ML-r²SCAN+rVV10 with HSE06 band edges gives WSi₂(110)/Bi₂Te₃ monolayer (remark: this method failed a lab check) a φ_Bn of -0.69 eV.
ML-r²SCAN+rVV10 with HSE06 band edges gives Tl(0001)/MoSi₂N₄ monolayer (remark: this method failed a lab check) a φ_Bn of 0.01 eV.